{"formula": "MgBeSn₂As₄", "sg": "#82", "case": "Hᵢ center", "xc": "an ML model of the study of a defect (r²SCAN+rVV10, against HSE06's band edges)", "remark": "further charges may be stable", "defect formation energy (DFE) with EF at the center of the band gap, under defect-favoring growth conditions [eV]": 1.65}
{"formula": "Mg₂₆Zn₂CdS₃₁", "sg": "#15", "case": "S_Zn center, at the chemical potential limit most favorable to the defect", "xc": "ML-r²SCAN+rVV10 with HSE06 band edges", "remark": "further charges may be stable", "defect formation energy at mid-gap [eV]": 1.92}
{"formula": "Cs4CaAl2Se8", "sg": "R3m", "case": "Al vacancy, in the growth that favours it most", "xc": "ML-r²SCAN+rVV10 with HSE06 band edges", "remark": "further charges may be stable", "defect formation energy at mid-gap [eV]": 0.95}
{"formula": "InAlTe₃", "sg": "#9", "case": "Pd_In center, at the chemical potential limit most favorable to the defect", "xc": "ML-r²SCAN+rVV10 with HSE06 band edges", "remark": "further charges may be stable", "defect formation energy at mid-gap [eV]": 1.43}
{"formula": "Sr₆Li₅Ga₅S₃O₁₃", "sg": "#129", "case": "Se_O center, at the chemical potential limit most favorable to the defect", "xc": "ML-r²SCAN with HSE06 band edges", "remark": "further charges may be stable", "defect formation energy at mid-gap [eV]": 2.11}
{"formula": "ZnO", "sg": "#186", "case": "In_Zn center, at the chemical potential limit most favorable to the defect", "xc": "ML-r²SCAN with HSE06 band edges", "remark": "further charges may be stable", "defect formation energy at mid-gap [eV]": -0.68}
{"formula": "Ba₃TiS₅", "sg": "#140", "case": "K_Ba center, at the chemical potential limit most favorable to the defect", "xc": "ML-r²SCAN+rVV10 with HSE06 band edges", "remark": "further charges may be stable", "defect formation energy at mid-gap [eV]": -0.21}
{"formula": "Na₆Np₃ScV₂S₁₂", "sg": "#12", "case": "Sᵢ center, at the chemical potential limit most favorable to the defect", "xc": "ML-r²SCAN with HSE06 band edges", "remark": "further charges may be stable", "defect formation energy at mid-gap [eV]": 1.37}
{"formula": "LiCuIn₂Se₄", "sg": "#82", "case": "Se_Cu center, at the chemical potential limit most favorable to the defect", "xc": "ML-r²SCAN+rVV10 with HSE06 band edges", "remark": "further charges may be stable", "defect formation energy at mid-gap [eV]": 1.47}
{"formula": "AlSb", "sg": "#186", "case": "Hᵢ center", "xc": "an ML model of the study of a defect (r²SCAN+rVV10, against HSE06's band edges)", "remark": "further charges may be stable", "defect formation energy (DFE) with EF at the center of the band gap, under defect-favoring growth conditions [eV]": 1.50}
{"formula": "Sr₂SeS", "sg": "#7", "case": "I_Se center, at the chemical potential limit most favorable to the defect", "xc": "ML-r²SCAN+rVV10 with HSE06 band edges", "remark": "further charges may be stable", "defect formation energy at mid-gap [eV]": -0.97}
{"formula": "Hf₃GeO₈", "sg": "#121", "case": "V_O center, at the chemical potential limit most favorable to the defect", "xc": "ML-r²SCAN with HSE06 band edges", "remark": "further charges may be stable", "defect formation energy at mid-gap [eV]": 1.52}
{"formula": "Zn₂SnO₄", "sg": "#74", "case": "S_O center, at the chemical potential limit most favorable to the defect", "xc": "ML-r²SCAN with HSE06 band edges", "remark": "further charges may be stable", "defect formation energy at mid-gap [eV]": 1.54}
{"formula": "ThO₂", "sg": "#62", "case": "Cuᵢ center", "xc": "an ML model of the study of a defect (r²SCAN, against HSE06's band edges)", "remark": "further charges may be stable", "defect formation energy (DFE) with EF at the center of the band gap, under defect-favoring growth conditions [eV]": 3.93}
{"formula": "Ag2HfTeO6", "sg": "R3", "case": "H on Te's site", "xc": "an ML model of the study of a defect (r²SCAN, against HSE06's band edges, with one trapped carrier's self-interaction removed)", "remark": "further charges may be stable", "defect formation energy (DFE) with EF at the center of the band gap, under defect-favoring growth conditions [eV]": 4.14}
{"formula": "Ag₂CdGeTe₂Se₂", "sg": "#5", "case": "Al_Ge center, at the chemical potential limit most favorable to the defect", "xc": "ML-r²SCAN+rVV10 with HSE06 band edges", "remark": "further charges may be stable", "defect formation energy at mid-gap [eV]": 0.50}
{"formula": "Cu2WS4", "sg": "I-42m", "case": "Nd on Cu's site, in the growth that favours it most", "xc": "ML-r²SCAN+rVV10 with HSE06 band edges", "remark": "further charges may be stable", "defect formation energy at mid-gap [eV]": 3.60}
{"formula": "Sb₃Te₆AsP₂S₃", "sg": "#11", "case": "V_Sb center, at the chemical potential limit most favorable to the defect", "xc": "ML-r²SCAN+rVV10 with HSE06 band edges", "remark": "further charges may be stable", "defect formation energy at mid-gap [eV]": 0.43}
{"formula": "Rb2WO4", "sg": "C2/m", "case": "interstitial H, in the growth that favours it most", "xc": "ML-r²SCAN with HSE06 band edges", "remark": "further charges may be stable", "defect formation energy at mid-gap [eV]": 1.15}
{"formula": "MgGeS₃", "sg": "#63", "case": "Hᵢ center", "xc": "an ML model of the study of a defect (r²SCAN, against HSE06's band edges)", "remark": "further charges may be stable", "defect formation energy (DFE) with EF at the center of the band gap, under defect-favoring growth conditions [eV]": 0.60}
{"formula": "Be₂Sn₂AsP₃", "sg": "#5", "case": "Zn_Sn center, at the chemical potential limit most favorable to the defect", "xc": "ML-r²SCAN with HSE06 band edges", "remark": "further charges may be stable", "defect formation energy at mid-gap [eV]": 0.77}
{"formula": "CaSr₄O₉", "sg": "#63", "case": "Hᵢ center, at the chemical potential limit most favorable to the defect", "xc": "ML-r²SCAN with HSE06 band edges", "remark": "further charges may be stable", "defect formation energy at mid-gap [eV]": 0.14}
{"formula": "Cd₂Ge₂As₃P", "sg": "#5", "case": "Sb_Ge center, at the chemical potential limit most favorable to the defect", "xc": "ML-r²SCAN+rVV10 with HSE06 band edges", "remark": "further charges may be stable", "defect formation energy at mid-gap [eV]": 0.76}
{"formula": "Ga₅C₃N", "sg": "#186", "case": "H_C center, at the chemical potential limit most favorable to the defect", "xc": "ML-r²SCAN with HSE06 band edges", "remark": "further charges may be stable", "defect formation energy at mid-gap [eV]": 0.64}
{"formula": "CdGa₄Sb₄Se", "sg": "#160", "case": "N_Se center, at the chemical potential limit most favorable to the defect", "xc": "ML-r²SCAN with HSE06 band edges", "remark": "further charges may be stable", "defect formation energy at mid-gap [eV]": 1.56}
{"formula": "InNbO4", "sg": "P2/c", "case": "In on Nb's site, in the growth that favours it most", "xc": "ML-r²SCAN with HSE06 band edges", "remark": "further charges may be stable", "defect formation energy at mid-gap [eV]": 1.54}
{"formula": "CsTeSe₃", "sg": "#14", "case": "I_Se center, at the chemical potential limit most favorable to the defect", "xc": "ML-r²SCAN+rVV10 with HSE06 band edges", "remark": "further charges may be stable", "defect formation energy at mid-gap [eV]": 1.32}
{"formula": "NiP₂", "sg": "#15", "case": "P_Ni center, at the chemical potential limit most favorable to the defect", "xc": "ML-r²SCAN with HSE06 band edges", "remark": "further charges may be stable", "defect formation energy at mid-gap [eV]": 1.57}
{"formula": "LiGe", "sg": "#198", "case": "Ni_Ge center, at the chemical potential limit most favorable to the defect", "xc": "ML-r²SCAN with HSE06 band edges", "remark": "further charges may be stable", "defect formation energy at mid-gap [eV]": 1.42}
{"formula": "Bi₂S₆O₂₁", "sg": "#2", "case": "V_O center, at the chemical potential limit most favorable to the defect", "xc": "ML-r²SCAN+rVV10 with HSE06 band edges", "remark": "further charges may be stable", "defect formation energy at mid-gap [eV]": 0.52}
{"formula": "KNaBaO₂", "sg": "#11", "case": "Na_Ba center, at the chemical potential limit most favorable to the defect", "xc": "ML-r²SCAN with HSE06 band edges", "remark": "further charges may be stable", "defect formation energy at mid-gap [eV]": -0.14}
{"formula": "orthorhombic BaGe₂", "case": "Hᵢ center, at the chemical potential limit most favorable to the defect", "xc": "ML-r²SCAN with HSE06 band edges", "remark": "further charges may be stable", "defect formation energy at mid-gap [eV]": 1.30}